ML-r2SCAN with HSE06 band edges predicts that the point defect In$_\text{Cd}$ in monoclinic CdAg$_{4}$Si$_{2}$S$_{7}$ (Cc, No. 9) (defect formation energy minimized over growth conditions) (remark: further charges may be stable) has a midgap formation energy of 0.45 eV.
ML-r2SCAN+rVV10 predicts that amorphous W53La38Mg9 oxide (remark: a learned potential made the glass) has a mass density (ρ) of 6.19 g/cm3.
ML-r2SCAN predicts that a Ni$_{3}$Ge/In$_{2}$AsP (001) Schottky contact has an interface energy E$_{int}$ of 0.84 J m⁻².
ML-r2SCAN+U gives olivine FeMnSiO$_{4}$ (remark: without LO-TO splitting) a highest-frequency Γ mode without LO–TO splitting of 964 cm⁻¹.
ML-r2SCAN gives tetragonal Al$_{3}$Ti$_{2}$ (P4/m, No. 83) an E$_{form}$ of -0.44 eV/atom.
ML-r2SCAN predicts that CsBiMo2O8 (R-3) has an ε(0) of 12.6.
ML-r2SCAN+rVV10 gives orthorhombic NpNiKS$_{3}$ (Cmcm, No. 63) an estimated bandgap energy of 0.03 eV.
ML-r2SCAN gives cubic MnRb$_{6}$Cl$_{8}$ (Fm-3m, No. 225) a directionally averaged lattice thermal conductivity κ$_{l}$ at 300 K for a monoisotopic composition (Peierls–Boltzmann equation, r2SCAN) of 0.80 W/m·K.